Machine-learning estimates, not calculations

crystal; theory; remark; interfacial work of separation [J/m^2]
trigonal GeO2(10-11) covered by CaTe(100); ML-r²SCAN+rVV10; -; 0.8
CoAl2O4(100) covered by CuAu3(100); ML-r²SCAN+rVV10; this method failed a lab check: work of separation; 1.9
Y3Ge5(011) covered by PrHg(110); ML-r²SCAN+rVV10; -; 1.9
P-3m1 PtSe2(0001) on Pa-3 PdSb2(110); ML-r²SCAN+rVV10; -; 0.7
Ag(001) on monazite-structured LaPO4(001); ML-r²SCAN+rVV10; this method failed a lab check: a work of adhesion's change between two substrates; 0.6
Os(0001) on Si-terminated W5Si3-structured Mo5Si3(110); ML-r²SCAN+rVV10; this method has passed no lab check, and failed one on pairs that react; 4.5
Ta2AlC(0001) covered by CoSn2(100); ML-r²SCAN+rVV10; -; 3
InGaP2(112) [zincblende (110)] covered by LaMg(100); ML-r²SCAN+rVV10; this method failed a lab check: work of separation; 2.1
Sc2O2S(0001) covered by V2GaC(0001); ML-r²SCAN+rVV10; this method failed a lab check: work of separation; 1.9
SrSe(100) covered by ZrB2(11-20); ML-r²SCAN+rVV10; this method failed a lab check: work of separation; 1.1
La2GeI2(0001) covered by ScB12(111); ML-r²SCAN+rVV10; this method failed a lab check: work of separation; 0.3
Ir(111) covered by Na(110); ML-r²SCAN+rVV10; -; 1.9
ZnGa2O4(100) covered by YB2(11-20); ML-r²SCAN+rVV10; this method failed a lab check: work of separation; 3.5
Ho(0001) covered by CoSi(100); ML-r²SCAN+rVV10; -; 3.7
Ta2C(0001) covered by LaCu2(10-11); ML-r²SCAN+rVV10; -; 3.2
CaSe(100) covered by LaBi(100); ML-r²SCAN+rVV10; this method failed a lab check: work of separation; 0.4
Si3Ge(110) [diamond structure (100)] covered by Pt(100); ML-r²SCAN+rVV10; this method failed a lab check: work of separation; 4.4
NaCl(100) covered by TbTe(100); ML-r²SCAN+rVV10; this method failed a lab check: work of separation; 0.2
NiAl(110) on X1 oxyorthosilicate-structured La2SiO5(100); ML-r²SCAN+rVV10; this method failed a lab check: a work of adhesion's change between two substrates; 1
Fd-3m YIr2(111) on P6/mmm ThIr5(11-21); ML-r²SCAN+rVV10; -; 4.3
Pnnm Zr2Se(010) on P4/mmm MnPd(110); ML-r²SCAN+rVV10; -; 3
K2Te(111) covered by WC(10-11); ML-r²SCAN+rVV10; this method failed a lab check: work of separation; 0.6
YVO4(110) covered by ThGe(100); ML-r²SCAN+rVV10; this method failed a lab check: work of separation; 1.1
I4/mcm Zr2Si(101) on I4/mmm Pt2Si(101); ML-r²SCAN+rVV10; -; 3.9